| Formula | Space group | Case | Theory | Result |
|---|---|---|---|---|
| orthorhombic Ba-Au-Sn compound Ba2Au3Sn | Imm2, no. 44 | - | ML-r2SCAN | estimated band gap 0.00 eV |
| tetragonal W-Mo-Cr compound WMo6Cr | P4/mmm, no. 123 | (102) surface plane | ML-r2SCAN+rVV10 | surface energy 3.51 J/m2 |